Values estimated by a neural network for materials that may not exist (not calculations):

crystal & symmetry & system & theory & remark & (0/1−) charge transition level above the VBM [eV] \\
\hline
Ba$_6$Sn$_9$W$_2$O$_{24}$ & No. 62 & N$_{\mathrm{O}}$ defect & ML-r2SCAN with HSE06 band edges & further charges may be stable & 0.44 \\
KCuS & No. 62 & As$_{\mathrm{S}}$ defect & ML-DFT-HSE06 & further charges may be stable & 1.69 \\
CaGa2As2 & R-3m & C on As's site & ML-r2SCAN with HSE06 band edges & further charges may be stable & 0.00 \\
CdBe$_2$Se$_3$ & No. 43 & Co$_{\mathrm{Cd}}$ defect & ML-r2SCAN with HSE06 band edges & further charges may be stable & 2.42 \\
tungsten sulfide selenide (WSeS) & No. 164 & V$_{\mathrm{S}}$ defect & ML-DD-RSH-CAM & further charges may be stable & 1.10 \\
SmGaGePbO6 & F222 & Ge vacancy & ML-DFT-HSE06 & further charges may be stable; 4f levels left out & 1.36 \\
Be$_2$Si$_2$As$_3$P & No. 5 & O$_{\mathrm{P}}$ defect & ML-DFT-HSE06 & further charges may be stable & 1.15 \\
CaZn$_3$O$_4$ & No. 8 & N$_{\mathrm{O}}$ defect & ML-DFT-HSE06 & further charges may be stable & 1.66 \\